ML-r2SCAN+rVV10 shifted to the HSE06 gap gives Rb₂SiAu₄S₇ in P4/mbm, No. 127 a birefringence at 589 nm of 0.23.
ML-r2SCAN+rVV10 shifted to the HSE06 gap predicts that potassium trichlorostannate (KSnCl₃) in R-3, No. 148 has a birefringence at 589 nm of 0.06.
ML-r2SCAN+rVV10 shifted to the HSE06 gap predicts that PaTh₂Cl₉ in Pc, No. 7 has a birefringence at 589 nm of 0.5.
ML-r2SCAN shifted to the HSE06 gap gives GaCaH₅ in Cmcm, No. 63 a birefringence at 589 nm of 0.07.
ML-r2SCAN shifted to the HSE06 gap gives Ce₂SrBa₃O₈ in P6₃/m, No. 176 a birefringence at 589 nm of 0.06.
ML-r2SCAN shifted to the HSE06 gap gives RhBaTeO₆ in P-31c, No. 163 a birefringence at 589 nm of 0.6.
ML-r2SCAN+U shifted to the HSE06 gap gives Ni2Mn3Sn(WO4)6 in P1 a birefringence at 589 nm of 0.23.
ML-r2SCAN+rVV10 shifted to the HSE06 gap gives Ca3P2 in P-3m1 a birefringence at 589 nm of 0.11.
ML-r2SCAN+rVV10 shifted to the HSE06 gap predicts that NpLiNaCl₆ in P312, No. 149 has a birefringence at 589 nm of 0.022.
ML-r2SCAN+U+rVV10 shifted to the HSE06 gap predicts that AuGe₂Br₈ in P-1, No. 2 has a birefringence at 589 nm of 0.6.
ML-r2SCAN shifted to the HSE06 gap gives Hf₃Rb₂SF₁₂ in R-3m, No. 166 a birefringence at 589 nm of 0.04.
ML-r2SCAN shifted to the HSE06 gap gives SrAg2CdF8 in P-1 a birefringence at 589 nm of 0.3.
ML-r2SCAN shifted to the HSE06 gap predicts that CuY₂SrO₅ in Pnma, No. 62 has a birefringence at 589 nm of 0.10.
ML-r2SCAN+rVV10 shifted to the HSE06 gap gives PaNa₃O₈ in I-42m, No. 121 a birefringence at 589 nm of 0.10.
ML-r2SCAN shifted to the HSE06 gap gives CrBaF₅ in P2₁/c, No. 14 a birefringence at 589 nm of 0.020.
ML-r2SCAN+U shifted to the HSE06 gap gives Rh₃Mn₄EuLi₄O₁₅ in P2₁, No. 4 a birefringence at 589 nm of 0.5.